These calculated values have been blurred a little, so none is exact

bixbyite In2O3, Mo on In's site next to Sn on In's site / approximate HSE06 / +3/+2 level, VBM-referenced: 2.17 eV
zinc-blende InP, O on P's site next to Zn on In's site / approximate HSE06 / equilibrium binding energy at mid-gap: 1.19 eV
wurtzite GaN in P63mc, complex of the Fe_Ga substitutional defect and a single Si atom replacing Ga at nearest-neighbour separation / approximate HSE06 / binding energy (positive if they attract) (Fe_Ga(-1) + Si_Ga(+1) → Fe_Ga–Si_Ga(0)): 0.6 eV
rutile SnO2, H_i defect and the Zn-on-Sn substitution side by side / approximate HSE06 (remark: the host may rearrange around Zn_Sn–H_i(+1)) / energy gain upon Zn_Sn(0) + H_i(+1) → Zn_Sn–H_i(+1): 0.84 eV
zinc-blende GaAs, nearest-neighbour pair of Zn occupying one Ga site and N occupying one As site / approximate HSE06 / energy released by the reaction N_As(0) + Zn_Ga(-1) → N_As–Zn_Ga(-1): 0.32 eV
w-AlN, Al vacancy and a single Be atom replacing Al on neighbouring sites / approximate HSE06 (remark: Be_Al–v_Al can rearrange into a lower defect; v_Al can rearrange into a lower defect) / stabilization energy of the pair in Be_Al(-1) + v_Al(-1) → Be_Al–v_Al(-2): 0.09 eV
SiGe, La(i)(+3), ordered zinc-blende / approximate r2SCAN (remark: In r2SCAN, at the highest saddle, a mostly empty level lies below the host's valence edge, so the defect may not quite hold this charge there; At the highest saddle the closed shell isn't the lowest electronic state) / diffusion barrier (in all three dimensions): 0.99 eV
β-Ga2O3, nearest-neighbor pair of a missing oxygen atom and a Be_Ga substitution / approximate HSE06 / charge-conserving binding energy for Be_Ga(-1) + v_O(0) → Be_Ga–v_O(-1): 0.52 eV
3C-SiC in F-43m, single C vacancy next to substitutional B on the C site / approximate HSE06 / transition level above valence band (+1/0): 1.93 eV
diamond cubic Si in Fd-3m, C at a site normally held by Si and interstitial Na on neighbouring sites / approximate HSE06 (remark: the host may rearrange around C_Si–Na_i(-1)) / depth of the +1/-1 level below the CBM: 0.46 eV
θ-Al2O3 in C2/m, Ga on Al's site next to a vacancy of Al / approximate HSE06 (remark: Ga_Al–v_Al(-3) may not be converged; v_Al(-3) may not be converged) / binding energy of the -3 complex: -0.04 eV
Y3Al5O12, Ga atom at an interstitial site carrying total charge +3, garnet / approximate HSE06 / migration enthalpy (in all three dimensions): 1.26 eV
ZrSiO4 in I41/amd, La substituting for Zr with P occupying one Si site as its nearest neighbour / approximate HSE06 / binding energy (positive if they attract) (Fermi level at mid-gap): 0.36 eV
orthorhombic Si2N2O, nearest-neighbor pair of a missing Si atom and an O_N substitution / approximate HSE06 (remark: O_N–v_Si(-3) may not be converged; O_N–v_Si can rearrange into a lower defect) / -2/-3 transition level relative to the CBM (downward): 3.09 eV
m-HfO2, Sn at a site normally held by Hf directly beside Sn substituting for Hf / approximate HSE06 / 0/-2 thermodynamic level (from VBM): 4.15 eV
GeO2, mobile interstitial Pt with charge 0, α-quartz / approximate r2SCAN / diffusion barrier (along [0 0 1]): 0.56 eV